Estimated by a model fitted to DFT

- Fm-3m Rh2P(111) on I4/mcm Zr2Si(001): ML-r²SCAN+rVV10 work of separation 4.12 J/m²
- R-3c Ni<sub>3</sub>C(11-23)/P4/nmm ZrSiS(001) junction: ML-r²SCAN+rVV10 work of separation 1.87 J/m²
- Ag(001)/GaN(11−20) (wurtzite type): ML-r²SCAN+rVV10 (remark: this method failed its lab check) work of separation 1.24 J/m²
- P63/mmc Cr2AlC(10-10) on Fm-3m PbS(100): ML-r²SCAN+rVV10 (remark: this method failed a lab check: work of separation) work of separation 0.95 J/m²
- Fm-3m Rh(111) on I41/amd BaCu2O2(001): ML-r²SCAN+rVV10 (remark: this method failed a lab check: work of separation) work of separation 1.59 J/m²
- Pm-3m HoMg(110)/Fd-3m LaPt<sub>2</sub>(110) junction: ML-r²SCAN+rVV10 work of separation 2.97 J/m²
- Fm-3m YH2(110) on Pnma PtSi(101): ML-r²SCAN+rVV10 work of separation 2.19 J/m²
- R-3m RbErO<sub>2</sub>(10-14)/Fm-3m Cs<sub>2</sub>TeCl<sub>6</sub>(110) junction: ML-r²SCAN+rVV10 work of separation 0.42 J/m²
- I4/mmm Sr<sub>4</sub>As<sub>2</sub>O(001)/R3m InSe(0001) junction: ML-r²SCAN+rVV10 work of separation 0.43 J/m²
- P63mc CdS(0001)A on P-3m1 Nd2O2S(0001): ML-r²SCAN+rVV10 work of separation 0.7 J/m²
- I4/mmm VNi<sub>3</sub>(001)/I4/mcm Mo<sub>5</sub>Si<sub>3</sub>(100) junction: ML-r²SCAN+rVV10 work of separation 5.08 J/m²
- I4/mcm W<sub>5</sub>Si<sub>3</sub>(100)/Fm-3m Li<sub>2</sub>S(111) junction: ML-r²SCAN+rVV10 (remark: this method failed a lab check: work of separation) work of separation 1.26 J/m²
- C2/m TaSb2(20-1) on Fm-3m CsH(110): ML-r²SCAN+rVV10 (remark: this method failed a lab check: work of separation) work of separation 0.59 J/m²
- P2<sub>1</sub>2<sub>1</sub>2<sub>1</sub> BaSiO<sub>3</sub>(001)/Fm-3m Rb<sub>2</sub>O(111) junction: ML-r²SCAN+rVV10 work of separation 0.39 J/m²
- Fddd TiSi2(001) on F-43m AlAs(111)A: ML-r²SCAN+rVV10 (remark: this method failed a lab check: work of separation) work of separation 1.54 J/m²
- Im-3m V(110)/I4/mmm Gd<sub>2</sub>BiO<sub>2</sub>(001) junction: ML-r²SCAN+rVV10 work of separation 2.97 J/m²
- Fm-3m MnSe(100)/R-3c LaAlO<sub>3</sub>(01-12) junction: ML-r²SCAN+rVV10 work of separation 1.23 J/m²
- C2/m CuAl(10-1)/P-6m2 LiPd(0001) junction: ML-r²SCAN+rVV10 work of separation 3.24 J/m²
- P6<sub>3</sub>/mmc Be(0001)/P6<sub>3</sub>/mmc Al<sub>5</sub>C<sub>3</sub>N(0001) junction: ML-r²SCAN+rVV10 (remark: this method failed a lab check: work of separation) work of separation 1.23 J/m²
- Pm-3m Pd<sub>3</sub>Sn(110)/P6<sub>3</sub>/mcm Hf<sub>5</sub>Ge<sub>3</sub>(10-11) junction: ML-r²SCAN+rVV10 work of separation 3.99 J/m²
- Im-3m V(111) on Pnma PdSi(011): ML-r²SCAN+rVV10 work of separation 4.7 J/m²
- P-6m2 LiPd(0001)/Pm-3m MgPd(111) junction: ML-r²SCAN+rVV10 work of separation 2.45 J/m²
- P6/mmm MgB2(10-11) on Fm-3m Ir(110): ML-r²SCAN+rVV10 work of separation 4.34 J/m²
- Pmmn Cu<sub>3</sub>Ge(100)/Pnma YAlO<sub>3</sub>(110) junction: ML-r²SCAN+rVV10 (remark: this method failed a lab check: work of separation) work of separation 0.87 J/m²
- R-3m MgCN<sub>2</sub>(11-20)/P2/c YTaO<sub>4</sub>(010) junction: ML-r²SCAN+rVV10 work of separation 1.09 J/m²
- Immm Rb<sub>2</sub>PtS<sub>2</sub>(011)/R-3m NaInSe<sub>2</sub>(10-11) junction: ML-r²SCAN+rVV10 work of separation 0.49 J/m²
- Fm-3m Ir(100)/I-42d CuAlTe<sub>2</sub>(001) junction: ML-r²SCAN+rVV10 (remark: this method failed a lab check: work of separation) work of separation 3.31 J/m²
- Al(001) on Ta2C(0001) (anti-CdI2 structure): ML-r²SCAN+rVV10 (remark: this method has passed no lab check, and failed one on pairs that react) work of separation 4.41 J/m²
- C2/m BaBiO<sub>3</sub>(010)/P6<sub>2</sub>22 CrSi<sub>2</sub>(10-10) junction: ML-r²SCAN+rVV10 work of separation 3.28 J/m²
- Pnnm CaCl2(010) on F-43m CdSe(100): ML-r²SCAN+rVV10 work of separation 0.58 J/m²
- P6<sub>3</sub>/mmc Ti(0001)/R-3c RhF<sub>3</sub>(0001) junction: ML-r²SCAN+rVV10 (remark: this method failed a lab check: work of separation) work of separation 6.35 J/m²
- P6/mmm ScB<sub>2</sub>(10-11)/P6<sub>3</sub>/mmc Mg(0001) junction: ML-r²SCAN+rVV10 work of separation 1.95 J/m²